Surrogate-model predictions

Q: What does ML-predicted HSE06 give for a nearest-neighbor pair of substitutional Ti on the Zn sublattice and Lu on the Zn site in wurtzite ZnO (remark: shallow levels aren't counted)?
A: The thermodynamic charge transition level (+3/+2) from the valence band is 1.85 eV.

Task: estimate the estimated HSE06 result for the nearest-neighbour pair of one Li atom in an interstitial position and one P atom in place of a host Ge atom in SiGe, ordered as zinc blende (the real alloy is random) (remark: shallow levels aren't counted).
Answer: transition level above valence band (+2/0) 0.79 eV

Task: estimate the surrogate HSE06 result for the Fe_In substitutional defect as a nearest neighbour of Co at an interstitial site in bixbyite In2O3 (remark: shallow levels aren't counted).
Answer: +3/+2 thermodynamic level (from VBM) 0.6 eV

Task: estimate the ML-estimated HSE06 result for Ca substituting for Si paired with an interstitial H atom at nearest-neighbour distance in β-Si3N4 (space group P63/m) (remark: shallow levels aren't counted).
Answer: energy of the +1/0 transition above the valence band top 0.65 eV

Task: estimate the ML-estimated HSE06 result for the nearest-neighbour configuration of Re occupying one W site and one W atom in an interstitial position in bulk 2H-WSe2 (remark: shallow levels aren't counted).
Answer: +1/0 charge-state transition energy above the VBM 1.27 eV

Q: What does surrogate HSE06 give for Be on the Ti sublattice as a nearest neighbour of a single S atom replacing O in rutile TiO2 (remark: shallow levels aren't counted)?
A: The ε(+4/+2) referenced to the valence band edge is 1.43 eV.

Task: estimate the ML-predicted HSE06 result for a nearest-neighbor pair of a Ni_i interstitial and interstitial N in monoclinic ZrO2 (remark: shallow levels aren't counted).
Answer: transition level above valence band (+3/+2) 1.95 eV

Q: What does ML-HSE06 give for one Cd atom in place of a host La atom directly beside the O monovacancy in rhombohedral LaAlO3 (remark: shallow levels aren't counted)?
A: The transition level above valence band (0/-1) is 3.91 eV.

Q: What does ML-estimated HSE06 give for Ca on the W sublattice directly beside a single Ti atom replacing W in 2H-WS2 (remark: shallow levels aren't counted)?
A: The ε(-1/-2) − E_V is 0.79 eV.

Q: What does ML-estimated HSE06 give for a H atom at an interstitial site beside Te at an O site in hexagonal La2O3 (space group P-3m1) (remark: shallow levels aren't counted)?
A: The position of the +3/+1 level above the VBM is 1.71 eV.

Q: What does surrogate HSE06 give for the nearest-neighbour configuration of K at a site normally held by Hf and substitutional Re on the Hf site in monoclinic HfO2 (space group P21/c) (remark: shallow levels aren't counted)?
A: The +2/+1 level, VBM-referenced is 0.96 eV.

Q: What does ML-predicted HSE06 give for one Zn atom in place of a host Al atom with the Mn-on-Al substitution as its nearest neighbour in wurtzite AlN (remark: shallow levels aren't counted)?
A: The position of the 0/-1 level above the VBM is 1.85 eV.

Q: What does surrogate HSE06 give for the Al_Ca-V_F pair in fluorite CaF2 (remark: shallow levels aren't counted)?
A: The +1/0 ionization level above the VBM is 7.69 eV.

Q: What does ML-HSE06 give for a K_In substitution paired with Lu in place of one Zn atom in crystalline InGaZnO4, with Ga and Zn ordered in rows (remark: shallow levels aren't counted)?
A: The location of ε(+1/0) above the valence band edge is 0.67 eV.

Q: What does ML-HSE06 give for the F_O-I_O pair in β-Ga2O3 (space group C2/m) (remark: shallow levels aren't counted)?
A: The transition level for +4/+3 relative to the VBM is 0.27 eV.

Task: estimate the ML-predicted HSE06 result for Ba replacing an Al atom next to a S_O substitution in α-Al2O3 (remark: shallow levels aren't counted).
Answer: ε(+5/+4) above the valence band maximum 0.27 eV